Estimated by a model fitted to DFT

According to surrogate r2SCAN+rVV10, FePt(100) (P4/mmm)/Ni₃N(10-11) (P6₃22) has a work of interfacial separation of 4.2 J m⁻².
At the surrogate r2SCAN+rVV10 level, ThN(111) (Fm-3m)/CuAlS₂(110) (I-42d) (remark: this method failed a lab check: work of separation) shows a work of interfacial separation of 2.1 J m⁻².